Properties predicted by machine learning for known or invented materials (not simulated directly):

Q: What does ML-r2SCAN+rVV10 with HSE06 band edges give for the Au₂O₃(010)/In₄Sn₃O₁₂(001) heterojunction?
A: The barrier height for holes going from Au₂O₃ to In₄Sn₃O₁₂ is 0.97 eV.

Q: What does ML-r²SCAN give for zirconium rhodium silicide (Zr₂Rh₃Si) (R3̄m, No. 166)?
A: The modulus of rigidity is 91 GPa.

Task: estimate the ML-r2SCAN with hybrid band edges result for amorphous Al1O1.09N0.27 on InAs (remark: a learned potential made the glass; this method failed a lab check).
Answer: conduction-band offset ΔE_c (Al₁O₁.₀₉N₀.₂₇ minus InAs) 3.22 eV

Q: What does ML-r2SCAN+rVV10 give for amorphous Ir37B35Y28 oxide (remark: a learned potential made the glass)?
A: The formation energy per atom is -2.58 eV atom⁻¹.

Task: estimate the ML-r2SCAN+rVV10 with HSE06 band edges result for the SrF₂(110)/tetragonal GeO₂(100) heterojunction.
Answer: barrier height for holes going from SrF₂ to GeO₂ -0.46 eV

Task: estimate the ML-r²SCAN result for VMo11 (Immm).
Answer: ΔH_f -0.04 eV atom⁻¹

Task: estimate the ML-r2SCAN with HSE06 band edges result for O-site N in sodium cadmium oxide (Na₁₄Cd₂O₉) (P3̄, No. 147) (growth conditions most conducive to defect formation) (remark: further charges may be stable).
Answer: formation energy with the Fermi level at midgap 3.19 eV

Task: estimate the ML-HSE06 with spin–orbit coupling result for the In₀.₁₂₅Ga₀.₈₇₅N/Mg₀.₁₈₇₅Zn₀.₈₁₂₅O heterojunction on In₀.₁₂₅Ga₀.₈₇₅N(101̄0) (remark: this method failed a lab check).
Answer: barrier height for holes going from In₀.₁₂₅Ga₀.₈₇₅N to Mg₀.₁₈₇₅Zn₀.₈₁₂₅O 0.21 eV

Q: What does ML-HSE06 with spin–orbit coupling give for the AlAs₀.₂₅Sb₀.₇₅/Al₀.₆₂₅Ga₀.₃₇₅As₀.₁₂₅Sb₀.₈₇₅ heterojunction on GaSb(001) (remark: this method failed a lab check)?
A: The barrier height for electrons going from AlAs₀.₂₅Sb₀.₇₅ to Al₀.₆₂₅Ga₀.₃₇₅As₀.₁₂₅Sb₀.₈₇₅ is 0.13 eV.

Q: What does ML-r²SCAN give for Rb3CoH6 (P-1)?
A: The ΔH_f is -0.25 eV atom⁻¹.

Q: What does ML-r²SCAN give for the PdSn₃/InAs(001) interface?
A: The specific interfacial energy is 0.55 J/m2.

Task: estimate the ML-r²SCAN result for Ga and Sm on each other's sites in Ga8 O21 S3 Sm7 Tb1 (P1, No. 1) (charge: 0).
Answer: swap energy ΔE_swap for two nearby atoms 2.65 eV

Q: What does ML-RPBE give for the (101) face of cesium cobalt palladium fluoride (CsCoPdF₆) (Imma, No. 74)?
A: The adsorption energy of atomic nitrogen at the GGA-RPBE level is 2.37 eV.

Q: What does ML-r²SCAN give for Ga₃Fe₆Cu intermetallic (Cmce, No. 64)?
A: The plasma frequency is 4.81 eV.

Q: What does ML-r2SCAN+U give for the (11-2) surface of CaMn(AsO4)2 (C2/m)?
A: The ionization potential is 7.68 eV.

Q: What does ML-r2SCAN+rVV10 give for a ZrSi(010)/NaInS₂(101̄4) stack (remark: this method failed a lab check)?
A: The work of separation (WoS) is 0.88 J/m2.

Q: What does ML-r²SCAN give for a dilute Si solute in Ca (Im3̄m, No. 229)?
A: The E_sol relative to the pure solute element is -0.38 eV.

Task: estimate the ML-r2SCAN+rVV10 result for a-Nb₂₄.₉₃Sn₃.₅₂Al₀.₈₈O₇₀.₆₇ (remark: a learned potential made the glass).
Answer: formation energy per atom -2.74 eV atom⁻¹

Task: estimate the ML-HSE06 with spin–orbit coupling result for the In₀.₀₆₂₅Ga₀.₉₃₇₅As₀.₂₅Sb₀.₇₅/AlAs heterojunction on In₀.₂₅Al₀.₇₅P(001) (remark: this method failed a lab check).
Answer: barrier height for electrons going from In₀.₀₆₂₅Ga₀.₉₃₇₅As₀.₂₅Sb₀.₇₅ to AlAs -0.07 eV

Task: estimate the ML-r2SCAN+rVV10 with HSE06 band edges result for the Ag(110)/Bi₁₂GeO₂₀(100) interface (remark: this method failed a lab check).
Answer: Schottky barrier to the conduction band 0.72 eV

Task: estimate the ML-r²SCAN result for Mn2NiGaC (P4/mmm).
Answer: bulk resistivity at room temperature 51 uOhm cm

Task: estimate the ML-HSE06 with spin-orbit coupling where it matters, over all directions result for CeTh7O16 (Fmmm).
Answer: CBM effective mass 12.9 m_e

Task: estimate the ML-r2SCAN and r2SCAN+rVV10 result for copper cadmium tin sulfide (Cu₂CdSnS₄) (I4̄2m, No. 121).
Answer: ε_∞ 9.5

Task: estimate the ML-r²SCAN result for Sr4 Te6 W19 (Pn3̄, No. 201).
Answer: predicted energy band gap 0.00 eV